crystal, space group, theory, intrinsic resistivity at 300 K [uOhm cm]
SrPt6Ga4, Fmmm, ML-PBEsol + SOC, 28.8
V2PtC, Cmcm, ML-r²SCAN, 31.4
LaMg2GeRh2, P-62m, ML-r²SCAN, 38.9
La14ZnIn, P4/mmm, ML-r²SCAN, 143
Ti3B3N, Cmcm, ML-r²SCAN, 37.6
ScHfCo2, Fm-3m, ML-GGA-PBEsol, 9.9
SrNi3Rh2, P6/mmm, ML-r²SCAN, 22.7
ordered Zr0.25Ti0.75C, Pm-3m, ML-r²SCAN, 15.7
ordered HfZn0.5Cd0.5PdAu, Pmm2, ML-r²SCAN, 31.0
AlMo4N5, P2_12_12, ML-PBEsol + SOC, 43.3
Dy8Ga24PdAu, Imm2, ML-r²SCAN, 39.8
Zr6Ti3Nb8Co2As8, Pmmm, ML-r²SCAN, 71
Ca2TiZnSi4Ir5, Cc, ML-r²SCAN, 72
Ba15Ca4Al7Zn5Pd14, Fdd2, ML-r²SCAN, 138
Li2MgLa, F-43m, ML-r²SCAN, 59
La2Cu5Ge3, Ibam, ML-PBEsol + SOC, 57
ScIrGe, P4/nmm, ML-r²SCAN, 43.2
Mn5Be7Co7Ge8B2, P4/nmm, ML-r²SCAN, 37.7
ZrPtB, P-62c, ML-PBEsol + SOC, 160
Ti3Fe3PtC2, Pmn2_1, ML-r²SCAN, 70
Hf3SiB5, P4mm, ML-r²SCAN, 12.4
PdPt, R-3m, ML-GGA-PBEsol, 9.1
UReB4, Cmmm, ML-GGA-PBEsol, 40.6
Ti3Rh4Zn, P4/mmm, ML-GGA-PBEsol, 40.2
SrAg2, Pmma, ML-r²SCAN, 10.3
YTlSn, I4_1/amd, ML-r²SCAN, 31.7
LaHg, Pm-3m, ML-r²SCAN, 62
BiInS2, I-4m2, ML-r²SCAN, 61
Nb10C7, C2/m, ML-r²SCAN, 71
Hf5Se4, I4mm, ML-r²SCAN, 50
LaCu16Te8Pb7S16, P-6m2, ML-r²SCAN, 124
Ti4N5, I4/m, ML-GGA-PBEsol, 56